# Properties predicted by machine learning for materials that may not exist (not first-principles results)

When the Ge0.625Si0.375–Ge0.125Si0.875 heterointerface on a (001) Si substrate is calculated with ML-HSE06 with spin–orbit coupling (remark: this method failed a lab check), the electron barrier from the first layer into the second is -0.2 eV.
When the Al0.4375In0.5625As–Ga0.75Al0.25As heterointerface on a (110) InP substrate is calculated with ML-HSE06 with spin–orbit coupling (remark: this method failed a lab check), the electron barrier from the first layer into the second is -0.2 eV.
When Zn0.375Cd0.625Se/Zn0.9375Mg0.0625Se0.25Te0.75 on InP(001) is calculated with ML-HSE06 with spin–orbit coupling (remark: this method failed a lab check), the electron barrier from the first layer into the second is 1.0 eV.
We ran ML-HSE06 with spin–orbit coupling on the Ga0.1875Al0.8125N–In0.0625Al0.25Ga0.6875N heterointerface on a (10−10) AlN substrate (remark: this method failed a lab check) and found that its electron barrier from the first layer into the second is -0.9 eV.
We ran ML-HSE06 with spin–orbit coupling on the GaP0.375As0.625–Mg0.0625Zn0.9375Te heterointerface on a (001) Zn0.25Cd0.75Se substrate (remark: this method failed a lab check) and found that its electron barrier from the first layer into the second is 1.0 eV.
When the In0.625Ga0.375As0.9375Sb0.0625–Zn0.75Hg0.25Se heterointerface on a (110) InP substrate is calculated with ML-HSE06 with spin–orbit coupling (remark: this method failed a lab check), the electron barrier from the first layer into the second is 0.1 eV.
We ran ML-HSE06 with spin–orbit coupling on the In0.4375Ga0.5625As0.75P0.25–In0.6875Ga0.3125As0.9375Sb0.0625 heterointerface on a (001) InP substrate (remark: this method failed a lab check) and found that its electron barrier from the first layer into the second is -0.3 eV.
We ran ML-HSE06 with spin–orbit coupling on In0.5Ga0.5Sb/In0.6875Ga0.3125As on In0.5Al0.5As(001) (remark: this method failed a lab check) and found that its electron barrier from the first layer into the second is -0.7 eV.
When the Ga0.1875Al0.8125Sb–InP heterointerface on a (001) GaSb substrate is calculated with ML-HSE06 with spin–orbit coupling (remark: this method failed a lab check), the electron barrier from the first layer into the second is -1.0 eV.
We ran ML-HSE06 with spin–orbit coupling on the In0.3125Al0.6875As0.5P0.5–Al0.625In0.375As heterointerface on a (110) GaAs substrate (remark: this method failed a lab check) and found that its electron barrier from the first layer into the second is 0.0 eV.
When In0.25Ga0.75As/In0.5Al0.5As on InAs0.0625P0.9375(001) is calculated with ML-HSE06 with spin–orbit coupling (remark: this method failed a lab check), the electron barrier from the first layer into the second is 0.5 eV.
When Zn0.75Mg0.25S0.5Se0.5/In0.0625Ga0.9375As on ZnSe(001) is calculated with ML-HSE06 with spin–orbit coupling (remark: this method failed a lab check), the electron barrier from the first layer into the second is -0.3 eV.
When the GaSb–Ga0.6875Al0.3125Sb heterointerface on a (001) InAs0.375P0.625 substrate is calculated with ML-HSE06 with spin–orbit coupling (remark: this method failed a lab check), the electron barrier from the first layer into the second is 0.1 eV.
We ran ML-HSE06 with spin–orbit coupling on the InP–Ga0.8125In0.1875Sb heterointerface on a (110) InP substrate (remark: this method failed a lab check) and found that its electron barrier from the first layer into the second is 0.3 eV.
We ran ML-HSE06 with spin–orbit coupling on the Al0.75In0.25As–Ge0.59375Si0.40625 heterointerface on a (001) Si0.90625Ge0.09375 substrate (remark: this method failed a lab check) and found that its electron barrier from the first layer into the second is 0.0 eV.
We ran ML-HSE06 with spin–orbit coupling on the Hg0.0625Zn0.9375S0.4375Se0.5625–Al0.4375Ga0.5625As0.8125Sb0.1875 heterointerface on a (001) Sn substrate (remark: this method failed a lab check) and found that its electron barrier from the first layer into the second is 0.3 eV.